largely disordered Ca3Ba on amorphous ZrO2 with 7 O/nm² between them by ML-r²SCAN (remark: a learned potential made the glass; this method failed a lab check) → effective work function 3.5 eV